Values estimated by a neural network for possibly hypothetical materials (not simulated directly).

formula & symmetry & method & hole mass [m_0] \\
\hline
Zn2Sr4N3I3 & P-3m1 & ML-r2SCAN+rVV10 & 6.2 \\
LiRhSbSc & F-43m, no. 216 & ML-r2SCAN & 0.33 \\